* quadruple perovskite SrCu3Sn4O12, at T = 300 K: ML-DFT (r2SCAN) κ_lat without phonon-isotope scattering 14.7 W m-1 K-1
* hexagonal WN(10-10)/hexagonal LaSeF(10-10) interface: ML-r2SCAN+rVV10 with HSE06 band edges (remark: this method failed a lab check) Schottky barrier Φ_n 1.24 eV
* LaAuAlSi2 [I-4m2]: ML-DFT (r2SCAN) estimated energy gap 0.00 eV
* Ni(001) on Pt2Si(101) (ThH2 structure): ML-r2SCAN+rVV10 (remark: this method failed a lab check) work of separation 3.43 J/m2